| Formula | Symmetry | System | Theory | Remark | Result |
|---|---|---|---|---|---|
| orthorhombic Zr2ReBe intermetallic | Pmma, no. 51 | (001) face | ML-DFT-PBEsol | - | surface formation energy 1.71 J m-2 |
| β-In0.25Ga1.75O3/β-Al0.5In0.5GaO3 heterojunction, strained to β-Al1.25In0.25Ga0.5O3 (001) | - | - | an ML model of a dielectric-dependent hybrid with spin–orbit coupling | this method failed a lab check | conduction band offset Ec(β-Al0.5In0.5GaO3) − Ec(β-In0.25Ga1.75O3) 0.11 eV |